According to ML-r²SCAN, orthorhombic ZrAu₂Zn₈ (space group Immm) has an electrical resistivity at 300 K of 28.3 μΩ-cm.

At the ML-GGA-PBEsol level, tetragonal CaScAl₂ (space group P4/mmm) shows an electrical resistivity at 300 K of 17.0 μΩ-cm.

At the ML-PBEsol+SOC level, tetragonal MgPt₅Bi (space group P4/mmm) shows an electrical resistivity at 300 K of 24.1 μΩ-cm.

According to ML-r²SCAN, rhombohedral Sn₃As₂ (space group R3̄m) has an electrical resistivity at 300 K of 24.1 μΩ-cm.

According to ML-PBEsol+SOC, rhombohedral Ta₂Ni₂IrO₉ (space group R3̄m) has an electrical resistivity at 300 K of 85 μΩ-cm.

At the ML-r²SCAN level, trigonal Co₂CuSi₂ (space group P3̄m1) shows an electrical resistivity at 300 K of 8.2 μΩ-cm.

According to ML-r²SCAN, tetragonal CaCoRuB₂ (space group I4̄m2) has an electrical resistivity at 300 K of 21.6 μΩ-cm.

At the ML-r²SCAN level, monoclinic ScSi₃C₃ (space group C2/m) shows an electrical resistivity at 300 K of 28.7 μΩ-cm.

According to ML-r²SCAN, tetragonal Pt₂PdCu₂ (space group I4/mmm) has an electrical resistivity at 300 K of 6.2 μΩ-cm.

According to ML-PBEsol+SOC, Ba2Ca4Ni3Ag3 (space group Cmm2) has an electrical resistivity at 300 K of 42.6 μΩ-cm.

According to ML-GGA-PBEsol, orthorhombic SrMg₆In₅Hg₂ (space group Amm2) has an electrical resistivity at 300 K of 24.2 μΩ-cm.

At the ML-GGA-PBEsol level, orthorhombic LiScSi₂ (space group Cmcm) shows an electrical resistivity at 300 K of 28.1 μΩ-cm.